Machine-learning estimates, not calculations

Task: estimate the ML-predicted r²SCAN+rVV10 result for rhombohedral NaErS2 (10-11) on trigonal CaMg2N2 (0001).
Answer: work of separation 0.7 J/m²

Q: What does ML-predicted r²SCAN+rVV10 give for cubic KBr (100) on rhombohedral CdCl2 (0001)?
A: The work of separation is 0.2 J/m².

Task: estimate the ML-predicted r²SCAN+rVV10 result for hexagonal Mo2GaC (0001) on tetragonal V5Si3 (101).
Answer: work of separation 5.1 J/m²

Task: estimate the ML-predicted r²SCAN+rVV10 result for tetragonal CoPt (101) on marcasite-type CuSe2 (101).
Answer: work of separation 1.9 J/m²

Q: What does ML-predicted r²SCAN+rVV10 give for Ag (111)/WO3 (010) (remark: this method failed a lab check: a work of adhesion's change between two substrates)?
A: The work of separation is 0.6 J/m².

Task: estimate the ML-predicted r²SCAN+rVV10 result for cubic Ir (110) on rhombohedral TlBiTe2 (10-14) (remark: this method failed a lab check: work of separation).
Answer: work of separation 2.6 J/m²

Q: What does ML-predicted r²SCAN+rVV10 give for Y (0001)/B-terminated Mo2B (001) (remark: this method has passed no lab check, and failed one on pairs that react)?
A: The work of separation is 3.5 J/m².

Task: estimate the ML-predicted r²SCAN+rVV10 result for P6/mmm ThNi2(10-11) on I-42m Zr3GeO8(001) (remark: this method failed a lab check: work of separation).
Answer: work of separation 2.5 J/m²

Q: What does ML-predicted r²SCAN+rVV10 give for tetragonal Fe2B (001) on tetragonal CaMoO4 (001) (remark: this method failed a lab check: work of separation)?
A: The work of separation is 1.6 J/m².

Task: estimate the ML-predicted r²SCAN+rVV10 result for monoclinic CuAl (11-2) on hexagonal Nb4AlC3 (0001).
Answer: work of separation 3.8 J/m²

Q: What does ML-predicted r²SCAN+rVV10 give for orthorhombic Ru5Si3 (010) on cubic TiIr3 (100)?
A: The work of separation is 5 J/m².

Q: What does ML-predicted r²SCAN+rVV10 give for rhombohedral Bi (0001) on tetragonal La2O2Te (101) (remark: this method failed a lab check: work of separation)?
A: The work of separation is 0.4 J/m².

Task: estimate the ML-predicted r²SCAN+rVV10 result for rock-salt ThSe (100) on cubic LaPd3 (100).
Answer: work of separation 2.8 J/m²

Q: What does ML-predicted r²SCAN+rVV10 give for fcc Ag (100) on hexagonal NbB2 (10-11)?
A: The work of separation is 2.2 J/m².

Q: What does ML-predicted r²SCAN+rVV10 give for cubic ThN (100) on chalcopyrite MgGeAs2 (100) (remark: this method failed a lab check: work of separation)?
A: The work of separation is 1.8 J/m².

Q: What does ML-predicted r²SCAN+rVV10 give for P21212 Pd7Se4(100) on I41/amd Mg2NF(101) (remark: this method failed a lab check: work of separation)?
A: The work of separation is 1.3 J/m².

Task: estimate the ML-predicted r²SCAN+rVV10 result for rhombohedral SrSn2As2 (0001) on monoclinic MoO2 (10-1).
Answer: work of separation 0.5 J/m²

Q: What does ML-predicted r²SCAN+rVV10 give for trigonal NiTe2 (0001) on β-YSF (0001) (remark: this method failed a lab check: work of separation)?
A: The work of separation is 0.3 J/m².

Q: What does ML-predicted r²SCAN+rVV10 give for trigonal MgCl2 (0001) on tetragonal ZrO2 (101)?
A: The work of separation is 0.4 J/m².

Task: estimate the ML-predicted r²SCAN+rVV10 result for monoclinic Ga2O3 (100) on monoclinic CaGa4O7 (100).
Answer: work of separation 1.4 J/m²

Q: What does ML-predicted r²SCAN+rVV10 give for tetragonal Mn3Ga (001) on fcc Ni (111)?
A: The work of separation is 4.2 J/m².

Task: estimate the ML-predicted r²SCAN+rVV10 result for bcc Nb (100) on γ-AgI (100) (remark: this method failed a lab check: work of separation).
Answer: work of separation 1.9 J/m²

Task: estimate the ML-predicted r²SCAN+rVV10 result for Pm-3m ScPt(110) on Fm-3m Ir(110).
Answer: work of separation 4.6 J/m²

Task: estimate the ML-predicted r²SCAN+rVV10 result for C15 YPt2 (111) on orthorhombic Pd3Te2 (010).
Answer: work of separation 3 J/m²